These calculated values have been blurred a little, so none is exact.

Entry for I4/mmm SrGa4(112)/P-6m2 TaN(10-10): approximate r²SCAN+rVV10 W_sep = 1.18 J/m^2.
Our approximate r²SCAN+rVV10 estimate of the W_sep for CoAl(110) on Ti-terminated TiB2(0001) is about 5.23 J/m^2.
Property: W_sep; system: Ag(111) on B-ended ZrB2(0001) (aluminium diboride structure); approximate r²SCAN+rVV10 value: 2.84 J/m^2.
According to approximate r²SCAN+rVV10, the W_sep for Sn(100) on HfC(001) equals 1.4 J/m^2.
With approximate r²SCAN+rVV10, the work of separation W_sep for bilayer YAgP2Se6 (remark: this method failed a lab check: work of separation) is about 0.83 J/m^2.
Density functional theory with approximate r²SCAN+rVV10 puts the W_sep for R-3m RbErO2(10-14)/P2/c InNbO4(110) at about 1.09 J/m^2.
For the W_sep for P6_3mc MoN(10-10)/Pm-3m LuMg(100), the approximate r²SCAN+rVV10 value is 3.60 J/m^2.
Applied to F-43m NiMnSb(100)/P4/mmm MnIr(110), approximate r²SCAN+rVV10 gives the W_sep as about 3.4 J/m^2.
Evaluating the W_sep for Amm2 BaTiO3(010)/I-42m Cu2WS4(001) with approximate r²SCAN+rVV10 gives 0.76 J/m^2.
The table lists the approximate r²SCAN+rVV10 W_sep for R-3m CaCN2(01-12)/Fm-3m ZrO2(111) as 0.8 J/m^2.
Next is Pm-3m PrHg(110)/Im-3m W(110), where approximate r²SCAN+rVV10 puts the W_sep at about 2.97 J/m^2.
